Learned estimates of DFT results for materials that may not exist (not calculations).

With ML-r2SCAN meta-GGA, we obtain for the TaRu/4H-SiC(0001) contact an interface energy of 1.2 J/m².